Estimates from a network trained on simulations for possibly hypothetical materials (not first-principles results):

We ran ML-r²SCAN on the (100) Mn8Zn2CuIr surface in I-4 and found that its surface energy per unit area is 1.72 J/m2.

When the (10-11) surface of Al6RuRh2 in P-62m is calculated with ML-r²SCAN, the surface energy per unit area is 1.64 J/m2.

When the (100) Na8Mg4Ge4AlTe15 surface in Cm is calculated with ML-r²SCAN, the surface energy per unit area is 0.23 J/m2.

We ran ML-r²SCAN on the (20-21) surface of Y2In8Ge3Te10 in P-6m2 and found that its surface energy per unit area is 0.35 J/m2.

When the (001) face of Y(CO3)F (yttrium fluorocarbonate) in P21/m is calculated with ML-r²SCAN, the surface energy per unit area is 0.61 J/m2.

We ran ML-r²SCAN on the (010) KNaSe3 surface in Cmc21 and found that its surface energy per unit area is 0.22 J/m2.

We ran ML-r²SCAN on the (112) BiRhIn surface in Pnma and found that its surface energy per unit area is 0.78 J/m2.

When the (111) Ti5Te3O16 surface in Cmmm is calculated with ML-r²SCAN, the surface energy per unit area is 0.65 J/m2.